{"compound": "Ti3Pd8Rh", "space_group": "R3m, No. 160", "method": "ML-r²SCAN", "formation energy [eV per atom]": -0.49}
{"compound": "non-crystalline germanium-arsenic-antimony-selenium (13 at.% Ge, 22 at.% As, 7 at.% Sb and 58 at.% Se)", "method": "ML-r2SCAN+rVV10", "remark": "a learned potential made the glass", "Young's modulus [GPa]": 16.2}
{"compound": "Y2Mn5Co4Ni3B5(10-10) surface", "space_group": "P6mm, No. 183", "method": "ML-r²SCAN", "surface energy [J/m²]": 2.25}
{"compound": "BaBi2Al4O10", "space_group": "P21/c", "system": "(10-2) surface, from the bulk band edges", "method": "ML-HSE06", "ionization energy [eV]": 6.72}
{"compound": "NpMnNbS3", "space_group": "R3m", "method": "ML-r²SCAN", "phonon-limited resistivity at 300 K [μΩ cm]": 134}
{"compound": "Na3Ca3AtI2Br8", "space_group": "Pnma", "method": "ML-HSE06", "estimated band gap [eV]": 3.06}
{"compound": "Cu3TaTe4(100) with a NbIr(101) overlayer", "method": "ML-r2SCAN+rVV10", "remark": "this method failed a lab check", "work of separation [J/m²]": 1.65}
{"compound": "non-crystalline nickel-antimony-tellurium (8 at.% Ni, 83 at.% Sb and 9 at.% Te)", "method": "ML-r2SCAN+rVV10", "remark": "a learned potential made the glass", "density [g/cm³]": 6.19}
{"compound": "Sr3Cd2Cu2P4(10-10) surface", "space_group": "P-3m1, No. 164", "system": "from the bulk band edges", "method": "ML-r²SCAN", "ionization energy [eV]": 2.59}
{"compound": "HfMn5V6Si4W2(10-10) surface", "space_group": "P-62m, No. 189", "method": "ML-r²SCAN", "work function [eV]": 4.38}
{"compound": "ScGaTeMoO9", "space_group": "R-3, No. 148", "method": "ML-r2SCAN, quasi-harmonic to first order", "mean linear thermal expansion at 300 K by r2SCAN [10⁻⁶/K]": 6.9}
{"compound": "Sc16Al6Ni7Rh2Au3", "space_group": "Pm, No. 6", "method": "ML-r²SCAN", "formation energy [eV per atom]": -0.63}